# Values estimated by a neural network for possibly hypothetical materials

ML-DFT-r2SCAN run on glassy Ti₀.₇₉Bi₀.₂₁O₁.₈₉₅ (remark: a learned potential made the glass) finished: static dielectric constant = 32.9
ML-DFT-HSE06 run on CuInSiSe4 (P-1) finished: electronic permittivity = 6.56
ML-r2SCAN+rVV10 run on bismuth (R-3m), dilute Al solute finished: heat of solution from its element = 0.83 eV
ML-r2SCAN with HSE06 band edges run on neodymium tantalate (I-4), Oᵢ defect, growth conditions giving the lowest defect formation energy (remark: further charges may be stable) finished: formation energy with Fermi level in mid gap = 1.30 eV
ML-r2SCAN+rVV10 run on AgCs₂I₃ (301) (Pnma) finished: ionization potential = 5.11 eV
ML-r2SCAN+rVV10 with HSE06 band edges run on orthorhombic ScAlN₂(110) [wurtzite (10-10)] on a cubic InP(110) substrate finished: valence offset (film less substrate) = -1.20 eV
ML-DFT-r2SCAN run on O₂₂PtSc₂Ta₉Y₃ (P1) finished: mean electron effective mass = 6.2 electron masses
ML-DFT-r2SCAN run on Rb3NaTh2O6 (C2/c), at 300 K finished: isotopically pure lattice thermal conductivity = 1.86 W/(m K)
ML-HSEsol run on Al₃₁Ge₁₆Te₁₆Tl (P2) finished: predicted band gap = 1.23 eV
ML-r2SCAN with HSE06 band edges run on NbO₄Tl₃ (P6₃), Nbᵢ defect (remark: further charges may be stable) finished: transition level above valence band (+1/0) = 2.70 eV
ML-DFT-r2SCAN run on Ge3VS8F48 (P-1), (01-1) surface finished: surface energy = 0.04 J/m²
ML-DFT-r2SCAN run on B₁₀GdLaMg₂O₂₀ (P2₁/c) (remark: without LO-TO splitting) finished: highest zone-center phonon frequency = 1496 cm⁻¹
ML-DFT-r2SCAN run on Mg5PtIn (P4/mmm) finished: formation energy = -0.38 eV per atom
ML-DFT-r2SCAN run on Cd₂GaN₄Sb (Pmn2₁), temperature: 300 finished: mean lattice thermal conductivity with one isotope of each element at 300 K by the Boltzmann equation in r2SCAN = 27.7 W/(m K)
ML-r2SCAN with HSE06 band edges run on PtS₈Sn₃ (P-3m1), Zn_Pt defect, growth conditions giving the lowest defect formation energy (remark: further charges may be stable) finished: formation energy with Fermi level in mid gap = 1.59 eV
ML-r2SCAN+U run on AlLiO₆S (P4₂nm) finished: hole mass = 2.85 m_e
ML-r2SCAN+rVV10 run on CoRuSi₂Sr₂ (001) (P-4m2) finished: surface energy = 0.38 J/m²
ML-DFT (LDA) run on B₃Hf₂Mo₄P₂ (I4/mmm) finished: bulk modulus = 253 GPa
ML-DFT-r2SCAN run on O₆SbScSr₂ (C2/m) finished: hole mass = 2.07 m_e
ML-DFT-r2SCAN run on NTh₇ (112) (I4/mcm) finished: surface energy = 1.18 J/m²
an ML model of a dielectric-dependent hybrid with spin–orbit coupling run on LaGaO₃–AgNbO₃ heterointerface, coherently strained to (001)-oriented SrSn₀.₅Ti₀.₅O₃ (remark: this method failed a lab check) finished: hole barrier from the first layer into the second = -0.89 eV
ML-DFT-r2SCAN run on As₇BiGa₈ (F-43m), As and Bi on each other's sites, charge: 0 finished: energy to exchange two nearby atoms = -0.39 eV
ML-DFT-r2SCAN run on GeMg₃Ru₂V₃ (P-62m) finished: plasma frequency = 2.23 eV
ML-DFT-r2SCAN run on melt-quenched amorphous Fe₀.₅₃Hf₀.₂₂B₀.₁P₀.₁₅ (remark: a learned potential made the glass) finished: density = 9.38 g/cm³
ML-DFT-r2SCAN run on Co₁₆RbSn₂ (I4/mmm) finished: predicted band gap = 0.00 eV
ML-r2SCAN+rVV10 run on amorphous Zr45Li34Ge21 oxide (remark: a learned potential made the glass) finished: formation energy = -2.90 eV/atom
ML-DFT-r2SCAN run on melt-quenched amorphous Mo₀.₇₉Co₀.₁B₀.₁₁ (remark: a learned potential made the glass) finished: density = 9.55 g/cm³
ML-DFT-HSE06 run on Al₄IrO₁₈Si₅ (Pm) finished: predicted band gap = 2.40 eV
ML-DFT-r2SCAN run on a-SiO₂/(Sr,Nb)Ox/a-HfO₂ (Sr:Nb = 50:50 in the interlayer) (remark: a learned potential made the glass; this method failed a lab check; the HfO2 is largely crystalline) finished: threshold shift = -0.661 V
ML-r2SCAN+rVV10 run on tetragonal BiOCl(001)/orthorhombic antiperovskite Ca₃AsN(100) interface (remark: this method failed a lab check) finished: work of separation = 0.56 J/m²
ML-r2SCAN+rVV10 with HSE06 band edges run on monolayer SnSe on Y(0001) (remark: this method failed a lab check) finished: electron barrier = 0.71 eV
ML-r2SCAN+rVV10 run on CdMoTe₂ (R-3m) finished: predicted band gap = 0.00 eV